The numbers that follow are not calculations or measurements: all are machine-learned estimates of what the specified method would give. Some random noise has been added.

As for the Bi3AlV cluster in germanium (remark: all defects neutral), the total cluster binding energy with surrogate HSE06 comes out at 5.5 eV.
As for the first-neighbour pair formed by interstitial Ta and a single Ta interstitial in germanium, the binding energy (cost of moving the two defects far apart, all species neutral) with surrogate HSE06 comes out at 1.8 eV.
The short answer is that the surrogate HSE06 neutral binding energy (referenced to the two isolated neutral defects, positive if pairing is favoured) for the Cr interstitial and a single Pd interstitial side by side in SiGe, ordered as zinc blende (the real alloy is random) is 1.19 eV.
At the surrogate HSE06 level, the total binding energy (fully separated minus clustered, neutral charge states throughout) for a dopant-vacancy complex of composition InSn2V in Si (Fd-3m) is 3.5 eV.
In the surrogate HSE06 description of a vacancy with two Bi and two Si on neighbouring lattice sites in germanium, the total binding energy (energy released on assembling the neutral cluster from isolated neutral defects) is about 3.23 eV.
We report the surrogate HSE06 total vacancy-dopant binding energy for a monovacancy with one Be and one Mg substituted in its first shell in Ge (remark: all defects neutral) as 2.09 eV.
Density functional theory with surrogate HSE06 puts the interstitial trapping energy for a monovacancy with one In substituted in its first shell in silicon with a single Hf interstitial attached (remark: all defects neutral) at about 3.0 eV.
System: the nearest-neighbour configuration of Cd substituting for Ge and a single Hf interstitial in SiGe (F-43m) (remark: all defects neutral); functional: surrogate HSE06; defect-pair binding energy: about 2.08 eV.
